IrV₂O₇(111̄) surface [P2₁/c, No. 14] | ML-r2SCAN+rVV10 | E_vac − E_F 6.72 eV
SiAlOxNy glass (Si:Al = 81:19, O:N = 79:21) | ML-r2SCAN+rVV10 (remark: a learned potential made the glass) | E_form -2.52 eV per atom
hexagonal BN(0001) grown on GaSb(110), lattice match 2 | ML-r2SCAN+rVV10 with HSE06 band edges | valence band offset (BN relative to GaSb) -2.23 eV
Ba8La4Al3GaSe20 [R3] | ML-HSE06 | estimated E_g 2.75 eV
stack with a mixed oxide of phosphorus (50%) and ytterbium (50%) between amorphous SiO₂ and amorphous HfO₂ at a coverage of 3.6×10¹⁴ cations/cm² | ML-r2SCAN (remark: a learned potential made the glass; this method failed a lab check; the HfO2 is largely crystalline) | threshold voltage shift ΔV_th -0.230 V
CoAl(110)/KCl(001) interface | ML-r2SCAN+rVV10 with HSE06 band edges | E_c − E_F at the interface 3.09 eV
RhPS₄ [Imma, No. 74] | ML-r2SCAN (remark: without LO-TO splitting) | maximum zone-center phonon frequency (no LO-TO splitting) 581 cm⁻¹
Ti5Ge2Si3 [R-3m], (01-12) surface | ML-r2SCAN | E_vac − E_F 4.30 eV
ZrS [P6̄m2, No. 187] | ML-PBEsol | shear modulus 95 GPa
Mg₂TlIn₅Si₂As₂P₈ [Pm, No. 6] | ML-r2SCANh | estimated E_g 1.46 eV
body-centered cubic Nb, dilute Cu impurity | ML-r2SCAN | E_sol relative to the pure solute element 0.46 eV
amorphous Ta0.7Ge0.3O2.35 on InGaAs2 | ML-r2SCAN with hybrid band edges (remark: a learned potential made the glass; this method failed a lab check) | CBO (Ta₀.₇Ge₀.₃O₂.₃₅ minus InGaAs₂) 2.20 eV
Y₄PtAu₃ [P4/mmm, No. 123] | ML-r2SCAN | bare plasma frequency ω_pl 5.53 eV
NiSc₇(331) surface [Fm3̄m, No. 225] | ML-r2SCAN | E_surf 1.23 J m-2
Ag₃In₃SnS₈ [R3̄m, No. 166], Sr-for-Ag substitution (Sr(Ag)) | ML-DD-RSH-CAM (remark: further charges may be stable) | donor level (0/1+) above E_v 1.23 eV
Ca12SeTe22 [P3] | ML-HSE06 | estimated E_g 1.25 eV
Sc₆GaN₆ [I4/mmm, No. 139] | ML-r2SCAN | estimated E_g 0.00 eV
AuMo₂O₃(PO₄)₂ [P2₁/c, No. 14] | ML-r2SCAN+U | m_e* 7.7 mₑ
face-centered cubic Au, dilute As impurity | ML-r2SCAN | E_sol relative to the pure solute element 0.94 eV
Y₂Se₃ [C2/m, No. 12], Pt-for-Y substitution (Pt(Y)), growth conditions most conducive to defect formation | ML-r2SCAN with HSE06 band edges (remark: further charges may be stable) | midgap formation energy 1.71 eV
crystalline IrNi/amorphous Al₂O₃ interface | ML-r2SCAN (remark: a learned potential made the glass) | unrelaxed work of separation 1.35 J m-2
Mo [Pm-3n], dilute Ag solute | ML-r2SCAN | E_sol relative to the pure solute element 1.60 eV
Zr5Sn3N [P63/mcm] | ML-PBEsol + spin-orbit coupling | intrinsic resistivity at 300 K 78 μΩ-cm
CaCd₃Ti₂Sn₂S₁₂(110) surface [P1, No. 1] | ML-r2SCAN | E_surf 0.37 J m-2